These calculated values have been blurred a little, so none is exact

1. α-quartz SiO2 in P3221, Al atom occupying a Si site paired with S replacing an O atom: approximate HSE06 charge-conserving binding energy for Al_Si(-1) + S_O(0) → Al_Si–S_O(-1) 0.49 eV